Predictions of a model fitted to DFT for possibly hypothetical materials (not simulated directly):

At the ML-r2SCAN with HSE06's shift level, melt-quenched amorphous Si19.6Al8.3B6.4Mg3.4O57.3N5 (remark: a learned potential made the glass; this method failed a lab check) shows a predicted Tauc optical gap of 6.32 eV.
According to ML-HSE06 + SOC, the In0.125Al0.25Ga0.625As0.25P0.25Sb0.5–In0.1875Al0.125Ga0.6875As0.8125P0.1875 heterointerface, (001) orientation, at the in-plane lattice constant of GaAs (remark: this method failed a lab check) has a band offset VBM(first layer) − VBM(second layer) of 0.59 eV.
At the ML-r2SCAN+rVV10 level, tetragonal CrCs2F5 (P4/mmm, No. 123) shows a modulus of rigidity (G) of 16.2 GPa.
According to ML-r2SCAN+rVV10, ZrN(110) with a Re(0001) overlayer (remark: this method failed a lab check) has a reversible work per unit area to separate the interface into two free surfaces of 3.92 J/m².